Values estimated by a neural network for known or invented materials:

compound, symmetry, system, method, result
ordered In1.5Ga0.5Se3, Ia-3, "V_{Se}⁰, Se-rich", ML-DFT (r2SCAN), formation energy 1.42 eV
BaGeSe3(001) surface, Pnma, -, ML-DFT (r2SCAN), ionization potential 5.30 eV